Formula & Space group & System & Method & Remark & (0/-1) thermodynamic transition level above the valence band edge [eV] \\
\hline
Sc4Zr3O12 & P1 & Zr on Sc's site & ML-HSE06 & further charges may be stable & 5.1 \\
CaTe & P6$_3$mc & F substituting for Te (F$_{Te}$) & ML-HSE06 & further charges may be stable & 2.9 \\
NaCaSiO3(OH) & P21 & In on Si's site & ML-HSE06 & further charges may be stable & 1.3 \\
O$_6$SbSr$_2$Y & P2$_1$/c & Al substituting for Sb (Al$_{Sb}$) & ML-HSE06 & further charges may be stable & 1.1 \\
NaHf2(PO4)3 & Imm2 & Na on Hf's site & ML-r2SCAN with HSE06 band edges & further charges may be stable & 1.6 \\
MgO$_4$Sm$_2$ & Pbam & Mg-on-O antisite (Mg$_{O}$) & ML-HSE06 & further charges may be stable; 4f levels left out & 4.3 \\
GeSe$_2$ & Fdd2 & Zr substituting for Ge (Zr$_{Ge}$) & ML-HSE06 & further charges may be stable & 2.2 \\
BaGeO$_3$ & P6$_3$cm & vacancy on the O sublattice (V$_{O}$) & ML-HSE06 & further charges may be stable & 4.5 \\
orthorhombic Ca$_2$Sn & - & vacancy on the Ca sublattice (V$_{Ca}$) & ML-r2SCAN with HSE06 band edges & further charges may be stable & 0.0 \\
AgCd2AlS4 & I-42m & Ga on S's site & ML-DD-RSH-CAM & further charges may be stable & 2.5 \\
Hf$_3$O$_8$Zr & P1 & Nb substituting for Hf (Nb$_{Hf}$) & ML-r2SCAN with HSE06 band edges & further charges may be stable & 4.2 \\
Al$_2$InP$_3$ & Cc & C substituting for P (C$_{P}$) & ML-r2SCAN with HSE06 band edges & further charges may be stable & 0.1 \\
AlO$_4$Ta & P3$_1$21 & N substituting for O (N$_{O}$) & ML-r2SCAN with HSE06 band edges & further charges may be stable & 3.2 \\
Bi$_2$Se$_3$ & R$\bar{3}$m & vacancy on the Bi sublattice (V$_{Bi}$) & ML-HSE06 & further charges may be stable & 0.1 \\
GeSi$_3$ & P$\bar{4}$m2 & P substituting for Ge (P$_{Ge}$) & ML-r2SCAN with HSE06 band edges & further charges may be stable & 1.3 \\
AuBaO$_{15}$Sc$_3$Zr$_4$ & Cmc2$_1$ & vacancy on the Zr sublattice (V$_{Zr}$) & ML-HSE06 & further charges may be stable & 1.3 \\